# Predictions of a model fitted to DFT for known or invented materials (not calculations)

compound, symmetry, method, result
Mo3Se2S2, No. 1, "ML-r2SCAN, quasi-harmonic to first order", α_V/3 at room temperature (r2SCAN) 9 ppm/K
NaY3Se4, Cmmm, ML-r2SCAN, average linear thermal expansivity at room temperature 14 ppm/K
TiNi2C14, No. 65, "ML-r2SCAN, quasi-harmonic to first order", α_V/3 at room temperature (r2SCAN) 5 ppm/K
LiTa4Ru2C8O, No. 129, "ML-r2SCAN, quasi-harmonic to first order", α_V/3 at room temperature (r2SCAN) 6 ppm/K
K3Ga3SiGe2, No. 58, "ML-r2SCAN, quasi-harmonic to first order", α_V/3 at room temperature (r2SCAN) 20 ppm/K
Zn4O3S, No. 160, ML-r2SCAN, average linear thermal expansivity at room temperature 5 ppm/K
V5W2Mo5, No. 12, "ML-r2SCAN, quasi-harmonic to first order", α_V/3 at room temperature (r2SCAN) 6 ppm/K
Ga5C3N, P63/mmc, ML-r2SCAN, average linear thermal expansivity at room temperature 7 ppm/K
Ca3Pa2MgP6, No. 12, ML-r2SCAN, average linear thermal expansivity at room temperature 11 ppm/K
C6H10MnN8O, P-1, "ML-r2SCAN, quasi-harmonic to first order", α_V/3 at room temperature (r2SCAN) 21 ppm/K
ScZr7N8, C2/m, ML-r2SCAN, average linear thermal expansivity at room temperature 7 ppm/K
SnHfO4, No. 109, "ML-r2SCAN, quasi-harmonic to first order", α_V/3 at room temperature (r2SCAN) 3 ppm/K